Machine-learning estimates, not calculations

ML-predicted r2SCAN gives W_Si–V_Si pair in charge state +3 in SiC in P63mc (4H) an energy barrier for diffusion (excluding formation) of 4.97 eV.
ML-estimated HSE06 gives Sc in interstitial configuration with charge +1 in monoclinic ZrO2 a kinetic barrier to long-range diffusion of 2.31 eV.
ML-predicted r2SCAN predicts that the +1 state of Sb(Zn) diffusing via V(Zn) in zinc-blende ZnTe has a long-range migration barrier of 1.69 eV.